## Ca7Y14Co3RuAu42 [P6/mmm]
ML-r²SCAN results
imaginary part of the dielectric function at 633 nm: 15

## Cr2FeCo2GeB3 [Cmcm]
ML-r²SCAN results
single-crystal elastic constant C11: 374 GPa

## Ca2In2S5 [No. 164], T = 300 K
ML-r2SCAN+rVV10 results
C_V: 1.5 MJ/(m³ K)

## Mg4MnGa7S16 [I-4m2]
ML-r²SCAN results
longitudinal g_max: 42 mV m/N

## BaMgSe2 [No. 14]
ML-r2SCAN+rVV10 shifted to the HSE06 gap results
threshold energy for direct absorption of 10 per micrometer: 4.1 eV

## Pd6Ga2Sb [P-62m]
ML-r²SCAN results
binding energy per atom relative to free atoms (SOC included): 4.2 eV per atom

## SnO2–MgO glass (66 mol% SnO2, 34 mol% MgO)
ML-r2SCAN+rVV10 results
remark: a learned potential made the glass
bond length averaged over all bonds: 2.06 Å

## Sc2NiAl3 [No. 194]
ML-r²SCAN results
maximum plasma frequency: 3.5 eV

## ErNiC [P42/mmc]
ML-r²SCAN results
remark: 4f moments left out
energy gain of the FM state over the most stable alternative spin configuration: -3 meV per magnetic atom

## Y2MgRu3 [No. 194]
ML-r²SCAN results
cell volume per atom: 19 Å³/atom

## Fe2NiPd9 [No. 123]
ML-r²SCAN results
minimum unscreened plasma energy over polarizations: 5.1 eV

## RhBiSe [No. 198]
ML-r²SCAN results
conduction-band polaron binding energy: 2 meV

## YRh2Pd [No. 123]
ML-r²SCAN results
root-mean-square Fermi velocity: 4.8 ×10⁵ m/s

## Nb6FeRu5 [No. 12]
ML-r²SCAN results
optical dielectric constant (real part, 633 nm): 6

## CsTbP4O12 [No. 4]
ML-r2SCAN shifted to the HSE06 gap results
remark: 4f levels left out
estimated optical absorption onset relative to E_g: 0.72 eV

## Y3PtPdAlIn3 [No. 174]
ML-r²SCAN results
Pugh's ratio B/G: 2.0